ML estimates for materials that may not exist (not calculations)

With ML-r2SCAN meta-GGA, we obtain for a neutral Na vacancy defect (Vac_{Na}) in rhombohedral Na4Y3NpS8 in R-3m (sodium-rich environment) an E_f of 2.38 eV.